BaWO4(001)/TiN(001) interface | ML-r2SCAN+rVV10 with HSE06 band edges | Schottky barrier height for electrons: 1.02 eV
monoclinic GaV2Ti2 [C2/m, No. 12] | ML-r²SCAN | modulus of rigidity: 54 GPa